Estimates, from a fitted model

# ML-estimated Youngs modulus [GPa]; ML-estimated thermal conductivity [W/(cm K)]; ML-estimated polycrystalline bulk modulus [GPa]; ML-estimated indentation hardness [GPa]
Ge$_{3}$C$_{3}$As$_{2}$N$_{2}$, 72 0.114 36.6 7.9
Ta0.98Zr0.02C0.98, 509 0.52 343 18
SiNi$_{5}$, 238 0.267 206 4.7
Ta$_{0.2}$Al$_{0.8}$, 218 0.299 123 5.0
Ti$_{2}$AlO, 221 0.227 155 4.3
Sc0.4Li2Sn2.6, 63 0.190 43.4 2.2
Mn2.41Ge1.59, 158 0.060 90 6.1
Pd$_{3}$Sb$_{4}$, 93 0.196 98 3.8